Estimates, from a fitted model

compound | ML-estimated band gap E_g [eV]
Lu2Si2Se7: 2.20
Li₀.₉₂Ag₀.₀₈InS₂: 2.93
In₂Na₂GeSb₂Se₉: 1.77
Mg₄Yb₈Ca₅O₂₁ (I4/m, No. 87): 4.04
MoH₄C₄O₁₀: 3.37
KNbS2O7: 3.73
Na₀.₉₂Tl₀.₀₈CdN: 0.94
Ir₀.₂₈Ge₀.₇₂O₂: 1.85
MoS₁.₇Se₀.₃: 1.85
K₂MgSe₈Sn₃: 1.89
RbLaP₂S₆: 3.51
Cu₆SbVS₈: 0.97
NaGaS2: 3.55
Sr₂ZnO₂Cl₁.₈₅Br₀.₁₅: 3.68
Zn1.1Ga1.8Si0.02Ge0.08O4 (Fd-3m): 4.55
Eu₀.₆Yb₀.₄Mn₂Sb₂: 0.31